Estimated by a model fitted to DFT

## B₆As(101̄1) on ZnGa₂O₄(110)
ML-estimated r2SCAN+rVV10 results
work of separation: 1.99 J m-2

## ZrMo₂(110) on PrCd(110)
ML-estimated r2SCAN+rVV10 results
work of separation: 3.08 J m-2

## MgGeP₂(110) on Mg₂Si(110)
ML-estimated r2SCAN+rVV10 results
work of separation: 1.33 J m-2

## Pd(111) on Li₂AgSb(110)
ML-estimated r2SCAN+rVV10 results
remark: this method failed a lab check: work of separation
work of separation: 2.59 J m-2

## Cu(100) on Ni₃Sn₄(001)
ML-estimated r2SCAN+rVV10 results
work of separation: 2.43 J m-2

## In(101) bonded to HfSi₂(111)
ML-estimated r2SCAN+rVV10 results
remark: this method has passed no lab check, and failed one on pairs that react
work of separation: 1.39 J m-2

## HfO₂(011) (Pbca) on CdP₂(100)
ML-estimated r2SCAN+rVV10 results
work of separation: 1.12 J m-2

## P63/mmc WB2(0001) on Pm-3n Cr3Si(110)
ML-estimated r2SCAN+rVV10 results
work of separation: 5.76 J m-2

## PdS(001) on NaI(100)
ML-estimated r2SCAN+rVV10 results
work of separation: 0.41 J m-2

## Cmcm ScSi(111) on Pnma GaO2H(100)
ML-estimated r2SCAN+rVV10 results
remark: this method failed a lab check: work of separation
work of separation: 0.83 J m-2

## LaOF(001) on LiF(100)
ML-estimated r2SCAN+rVV10 results
work of separation: 0.55 J m-2

## Cr(110) on CoAl(110)
ML-estimated r2SCAN+rVV10 results
work of separation: 5.33 J m-2

## Si₂N₂O(110) on SnS(100)
ML-estimated r2SCAN+rVV10 results
work of separation: 0.8 J m-2

## ZrSi₂(010) on ZnAs(100)
ML-estimated r2SCAN+rVV10 results
remark: this method failed a lab check: work of separation
work of separation: 1.95 J m-2

## Pmmn CuTe(001) on P-6m2 WC(11-20)
ML-estimated r2SCAN+rVV10 results
work of separation: 1.23 J m-2

## HfRu(100) on PrHg(110)
ML-estimated r2SCAN+rVV10 results
work of separation: 3.35 J m-2

## InGaAs₂(100) [zincblende (110)] on PtAs₂(100)
ML-estimated r2SCAN+rVV10 results
work of separation: 1.34 J m-2

## Zr₃Al₃C₅(0001) on KH(100)
ML-estimated r2SCAN+rVV10 results
remark: this method failed a lab check: work of separation
work of separation: 0.83 J m-2

## FeCo(110) on KErS₂(0001)
ML-estimated r2SCAN+rVV10 results
remark: this method failed a lab check: work of separation
work of separation: 0.42 J m-2

## I-42d AgAlSe2(110) on I41/amd TaBO4(110)
ML-estimated r2SCAN+rVV10 results
work of separation: 0.85 J m-2

## I41/amd Mo2N(100) on Pnnm RuSb2(010)
ML-estimated r2SCAN+rVV10 results
remark: this method failed a lab check: work of separation
work of separation: 1.95 J m-2

## Fd-3m CoCr2O4(100) on F-43m InP(100)
ML-estimated r2SCAN+rVV10 results
work of separation: 2.32 J m-2

## MgO(100) on Te(101̄0)
ML-estimated r2SCAN+rVV10 results
work of separation: 0.37 J m-2

## F-43m CuBr(110) on R3c BiAlO3(11-20)
ML-estimated r2SCAN+rVV10 results
work of separation: 0.77 J m-2

## trigonal GeO₂(101̄1) on Mg₃Nb₆O₁₁(101̄0)
ML-estimated r2SCAN+rVV10 results
work of separation: 2.54 J m-2

## P63/mmc TaS2(0001) on P63/mmc Tb(0001)
ML-estimated r2SCAN+rVV10 results
work of separation: 3.13 J m-2

## TaNi₃(001) on YSF(0001)
ML-estimated r2SCAN+rVV10 results
remark: this method failed a lab check: work of separation
work of separation: 0.71 J m-2

## RuB₂(001) on cubic ZnS(110)
ML-estimated r2SCAN+rVV10 results
remark: this method failed a lab check: work of separation
work of separation: 1.48 J m-2

## F-43m BN(111)A on P312 SrGeTeO6(0001)
ML-estimated r2SCAN+rVV10 results
work of separation: 1.21 J m-2

## R3m GeTe(11-20) on F-43m CuI(110)
ML-estimated r2SCAN+rVV10 results
work of separation: 0.61 J m-2

## P4/mbm Mo3B2(201) on P-6m2 WC(10-10)
ML-estimated r2SCAN+rVV10 results
work of separation: 4.84 J m-2

## MgAu(110) on NiSb₂(010)
ML-estimated r2SCAN+rVV10 results
work of separation: 1.29 J m-2